Machine-learning estimates, not calculations

- film of monoclinic Ir$_4$Si$_5$(001) on rhombohedral KLaS$_2$(0001): estimated r2SCAN+rVV10 (remark: this method failed a lab check: work of separation) work of separation 0.36 J/m2
- NiAl(110) in contact with AlF$_3$(11$\bar{2}$0) (rhombohedral trifluoride type): estimated r2SCAN+rVV10 (remark: this method failed a lab check: a work of adhesion's change between two substrates) work of separation 0.52 J/m2
- F-43m AlSb(100) on Pm-3m CsAu(110): estimated r2SCAN+rVV10 work of separation 0.84 J/m2
- film of cubic TmAu(100) on orthorhombic SrSn(010): estimated r2SCAN+rVV10 work of separation 1.51 J/m2
- Sb(0001) in contact with ScN(001) (rock salt type): estimated r2SCAN+rVV10 (remark: this method failed its lab check) work of separation 0.53 J/m2
- film of trigonal Sb$_2$Te(0001) on orthorhombic NiSi(111): estimated r2SCAN+rVV10 work of separation 1.46 J/m2
- film of tetragonal CdSnP$_2$(110) on trigonal MgI$_2$(0001): estimated r2SCAN+rVV10 work of separation 0.18 J/m2
- film of fcc Au(100) on M-LiTa$_3$O$_8$(110): estimated r2SCAN+rVV10 (remark: this method failed a lab check: work of separation) work of separation 0.42 J/m2